ML estimates for real and hypothetical materials (not simulated directly)

Mg₆Zr₂Sc₂Ti₃In₃ (I4mm, #107)
functional: ML-r2SCAN
formation energy from the elements: -0.2 eV/atom

zirconium ditelluride contact to 1L-MoS₂
functional: ML-r2SCAN+rVV10
unrelaxed W_sep: 0.3 J/m2

Mg2IrTaO6 (P-1)
functional: ML-HSE06
formation energy from the elements: -2.3 eV/atom

amorphous Zr78Sr22 oxide
functional: ML-r2SCAN with HSE06's shift
remark: a learned potential made the glass; this method failed a lab check
predicted Tauc band gap: 5.2 eV

KNaSbOF₅ (P4/nmm, #129)
functional: ML-r2SCAN
total (electronic + ionic) dielectric constant: 5.2

tetragonal indium(101)/cubic titanium nitride (100) interface
functional: ML-r2SCAN+rVV10
remark: this method failed a lab check
work of separation W_sep: 1.0 J/m2

Mg₂CdHgS₄ (Fm3̄m, #225)
functional: ML-r2SCAN+rVV10
mean κ_lat at 300 K with no phonon–isotope scattering (r2SCAN phonon BTE): 2.1 W/m-K

SrAgPO₄ (Cmcm, #63), T = 300 K
functional: ML-r2SCAN
monoisotopic lattice thermal conductivity: 2.1 W/m-K

hafnium oxide–zinc interface
functional: ML-r2SCAN
remark: a learned potential made the glass; this method failed a lab check
EWF: 3.9 eV

SrSb₂O₄ (Cm, #8)
functional: ML-r2SCAN
conduction-band effective mass: 1.3 m₀

Cmcm ScGe2(021) on F-43m AlP(111)A
functional: ML-r2SCAN+rVV10 with HSE06 band edges
remark: this method failed a lab check
electron Schottky barrier: 0.7 eV

Mn8Sn2B3 (Pmmn)
functional: ML-r2SCAN
shear modulus: 73 GPa

BaCd2Hf2O7 (I4/mmm)
functional: ML-r2SCAN
total (electronic + ionic) dielectric constant: 44

Ru2MoGeO6 (C2/m)
functional: ML-r2SCAN
formation energy from the elements: -1.4 eV/atom

interface of KSb₀.₅Ta₀.₅O₃ with BaTi₀.₂₅Zr₀.₇₅O₃ grown on LaYO₃(001)
functional: an ML model of a dielectric-dependent hybrid + SOC
remark: this method failed a lab check
valence band offset ΔEv (positive if lower in BaZr₀.₇₅Ti₀.₂₅O₃): -0.1 eV

monoclinic AlGa₃N₄(010) [wurtzite (11-20)]/tetragonal thallium tetrafluoroaluminate (001) interface
functional: ML-r2SCAN+rVV10 with HSE06 band edges
valence band offset ΔEv (positive if lower in TlAlF₄): 1.1 eV

Cu₁₅TiMo₈O₃₂ (P1, #1)
functional: ML-r2SCAN+U
formation energy from the elements: -1.4 eV/atom

CsKNaP (P6₃/mmc, #194), (101̄1) facet
functional: an ML model of the study of adsorption in HSE06 (starting from r2SCAN's structures)
OH adsorption energy (HSE06): -0.8 eV

interface of indium arsenide with Ga₀.₈₁₂₅In₀.₁₈₇₅Sb grown on In₀.₈₇₅Al₀.₁₂₅As(001)
functional: ML-HSE06 + SOC
remark: this method failed a lab check
valence band offset ΔEv (positive if lower in In₀.₁₈₇₅Ga₀.₈₁₂₅Sb): -0.7 eV

rhodium monoarsenide/silicon(001)
functional: ML-r2SCAN with HSE06 band edges
remark: this method failed a lab check
electron Schottky barrier: 0.6 eV

B₁₀H₁₆N₂S₂ (F4̄3m, #216)
functional: ML-r2SCAN+rVV10
formation energy from the elements: -0.2 eV/atom

SnO₂ (P2₁/c, #14), neutral tin vacancy, tin-rich environment
functional: ML-r2SCAN
E_form: 11.7 eV

YAl5CuAgPt2 (Pnma)
functional: ML-r2SCAN
predicted bandgap energy: 0.0 eV

BaAl(BO3)F2 (P63/m)
functional: ML-r2SCAN
remark: without LO-TO splitting
highest Γ-point phonon frequency: 1291 cm^-1

amorphous titanium hafnium tantalum oxide (Hf/(Ti+Hf+Ta) = 0.11, Ta/(Ti+Hf+Ta) = 0.05)
functional: ML-r2SCAN+rVV10
remark: a learned potential made the glass
formation energy relative to the pure elements: -3.3 eV/atom

AsP₅ (Cm, #8), carbon substituting for phosphorus
functional: ML-r2SCAN+rVV10 with HSE06 band edges
remark: further charges may be stable
charge-state transition level (0/-1) referenced to the VBM: 0.1 eV

hafnium oxide–crystalline RuW interface
functional: ML-r2SCAN
remark: a learned potential made the glass
rigid work of separation: 2.7 J/m2

amorphous titanium phosphorus oxide (P/(Ti+P) = 0.46)
functional: ML-r2SCAN+rVV10
remark: a learned potential made the glass
gravimetric density: 3.1 g/cm^3

RuZrC (F-43m), neutral C vacancy, C-rich
functional: ML-r2SCAN
E_form: 0.2 eV

CsTeSe₃ (P2₁/c, #14), gold substituting for selenium, at the allowed chemical potentials that minimize its formation energy
functional: ML-r2SCAN+rVV10 with HSE06 band edges
remark: further charges may be stable
midgap formation energy: 0.8 eV

cubic potassium(110)/rhombohedral gallium oxide (101̄1) interface
functional: ML-r2SCAN+rVV10
remark: this method failed a lab check
work of separation W_sep: 1.4 J/m2

amorphous SnMgTaON (24.1 at.% Sn, 8.5 at.% Mg, 4.4 at.% Ta, 53.5 at.% O and 9.4 at.% N)
functional: ML-r2SCAN+rVV10
remark: a learned potential made the glass
gravimetric density: 6.4 g/cm^3